{"formula": "BaMn2H4CO6", "sg": "R-3", "xc": "ML-r2SCAN+U+rVV10", "remark": "without LO-TO splitting", "highest-frequency Γ mode without LO–TO splitting [cm^-1]": 3413}
{"formula": "Au2TeBr6", "sg": "R-3", "xc": "ML-r2SCAN+rVV10", "remark": "without LO-TO splitting", "highest-frequency Γ mode without LO–TO splitting [cm^-1]": 202}
{"formula": "Fe2Nb6Ge3Cl4O12F8", "sg": "Pc", "xc": "ML-r2SCAN+U", "remark": "without LO-TO splitting", "highest-frequency Γ mode without LO–TO splitting [cm^-1]": 868}
{"formula": "Fe8Mg6HoDyO24", "sg": "C2/c", "xc": "ML-r2SCAN+U", "remark": "without LO-TO splitting", "highest-frequency Γ mode without LO–TO splitting [cm^-1]": 681}
{"formula": "Ni8O9", "sg": "R-3m", "xc": "ML-r2SCAN+U", "remark": "without LO-TO splitting", "highest-frequency Γ mode without LO–TO splitting [cm^-1]": 592}
{"formula": "Mo8Mn3SO24", "sg": "Pmmn", "xc": "ML-r2SCAN+U", "remark": "without LO-TO splitting", "highest-frequency Γ mode without LO–TO splitting [cm^-1]": 955}
{"formula": "ZnGeO2", "sg": "Pca2_1", "xc": "ML-DFT (r2SCAN)", "remark": "without LO-TO splitting", "highest-frequency Γ mode without LO–TO splitting [cm^-1]": 708}
{"formula": "Sb2S3", "sg": "R-3m", "xc": "ML-r2SCAN+rVV10", "remark": "without LO-TO splitting", "highest-frequency Γ mode without LO–TO splitting [cm^-1]": 290}